Surrogate-model predictions

rutile stannic oxide, diffusion of the Be_Sn-V_Sn complex, net charge -6 by ML-r2SCAN → migration barrier 1.8 eV
β-Ga2O3 [C2/m], Mo on Ga's site next to a vacancy of O by ML-predicted HSE06 (remark: shallow levels aren't counted) → transition level below conduction band (+3/+2) 1.95 eV
zinc-blende SiGe, Se_Si–La_Si pair, ordered alloy structure by estimated HSE06 → binding energy (positive if they attract) (Fermi level at the conduction band's bottom) 0.35 eV
zinc-blende InP [F-43m], Cd on In's site next to interstitial Na by estimated HSE06 → binding energy (positive if they attract) (Cd_In(-1) + Na_i(+1) → Cd_In–Na_i(0)) 0.43 eV
bixbyite indium sesquioxide, Ta_In–Mo_In pair by ML-HSE06 (remark: shallow levels aren't counted) → transition level above valence band (+5/+4) 1.06 eV
α-quartz SiO2 [P3221], Sr on Si's site next to interstitial Cu by estimated HSE06 → binding energy (positive if they attract) (Sr_Si(-2) + Cu_i(-1) → Sr_Si–Cu_i(-3)) -0.21 eV
C [Fd-3m], F on C's site next to Mg on C's site by ML-predicted HSE06 → binding energy (positive if they attract) (between neutral defects) 6.88 eV
germanium (Ge), Zn_Ge–As_Ge pair by estimated HSE06 → binding energy (positive if they attract) (Fermi level at mid-gap) 0.87 eV
molybdenite (molybdenum(IV) sulfide) [P6₃/mmc], Niᵢ–Ba_Mo pair by surrogate HSE06 → binding energy (positive if they attract) (between neutral defects) 1.22 eV
4H-carborundum, Cr diffusing interstitially, doubly positive by ML-predicted r2SCAN → migration barrier 3.16 eV
rutile titania, diffusion of the F_O-V_O complex, singly positive by surrogate HSE06 → migration barrier 2.13 eV
cuprite dicopper oxide, Nb_Cu–Ga_Cu pair by ML-estimated HSE06 (remark: shallow levels aren't counted) → transition level below conduction band (+2/+1) 0.94 eV
zinc telluride (ZnTe), As diffusing interstitially, triply positive by ML-predicted r2SCAN → migration barrier 0.91 eV
aluminium nitride (AlN), Mnᵢ–Mn_Al pair by ML-HSE06 (remark: shallow levels aren't counted) → transition level below conduction band (0/-1) 1.58 eV
monoclinic zirconium oxide, Oᵢ–Y_Zr pair by ML-predicted HSE06 → binding energy (positive if they attract) (Fermi level at the conduction band's bottom) -0.06 eV
rhombohedral lanthanum aluminum oxide, Bi diffusing interstitially, triply positive by ML-estimated r2SCAN → migration barrier 1.59 eV
gallium(III) nitride (GaN), I_N–Cd_Ga pair by surrogate HSE06 → binding energy (positive if they attract) (between neutral defects) 3.47 eV
ferroelectric orthorhombic hafnium dioxide, Ti_Hf–Ca_Hf pair by estimated HSE06 (remark: shallow levels aren't counted) → transition level above valence band (+1/0) 0.53 eV
SnO [P4/nmm], N migration by the interstitial mechanism, tetragonal, charge +1 by surrogate HSE06 → migration barrier 1.55 eV
zinc(II) oxide (ZnO), B diffusing interstitially, singly positive by surrogate r2SCAN → migration barrier 1.08 eV
hafnium zirconate (HfZrO₄) [Pc], Mg_Zr–Al_Hf pair, ordered alloy structure by ML-estimated HSE06 (remark: shallow levels aren't counted) → transition level below conduction band (0/-1) 4.3 eV
ceria (cerium(IV) oxide) [Fm3̄m], Zn_Ce–O_Ce pair by ML-predicted HSE06 → binding energy (positive if they attract) (Fermi level at mid-gap) 0.63 eV
calcium difluoride (CaF₂) [Fm3̄m], V_F–As_F pair by estimated HSE06 → binding energy (positive if they attract) (As_F(0) + v_F(+1) → As_F–v_F(+1)) 1.27 eV
theta-aluminium oxide, Hᵢ–Ca_Al pair by ML-predicted HSE06 (remark: shallow levels aren't counted) → transition level above valence band (+1/0) 0.41 eV
molybdenum (Mo), diffusion of the Te_Mo-V_Mo complex by surrogate r2SCAN → migration barrier 1.77 eV
tetragonal germanium oxide, La_Ge–As_Ge pair by ML-estimated HSE06 → binding energy (positive if they attract) (As_Ge(+1) + La_Ge(0) → As_Ge–La_Ge(+1)) 0.48 eV
zircon-type hafnium orthosilicate, S_O–Re_Hf pair by ML-HSE06 → binding energy (positive if they attract) (Re_Hf(-2) + S_O(0) → Re_Hf–S_O(-2)) 1.36 eV
tungstenite (tungsten disulphide) [P6₃/mmc], Kᵢ–V_W pair by surrogate HSE06 → binding energy (positive if they attract) (v_W(-3) + K_i(+1) → v_W–K_i(-2)) 2.13 eV
β-trisilicon tetranitride [P6₃/m], V_N–V_N pair by ML-predicted HSE06 → binding energy (positive if they attract) (Fermi level at the valence band's top) -2.07 eV
elemental silicon (Si), Clᵢ–O_Si pair by surrogate HSE06 (remark: shallow levels aren't counted) → transition level above valence band (0/-1) 0.95 eV
zinc-blende GaAs [F-43m], As on Ga's site next to Be on Ga's site by estimated HSE06 (remark: shallow levels aren't counted) → transition level above valence band (+1/0) 0.71 eV
c-boron nitride, Ti_B–Na_B pair by ML-predicted HSE06 (remark: shallow levels aren't counted) → transition level above valence band (0/-1) 1.5 eV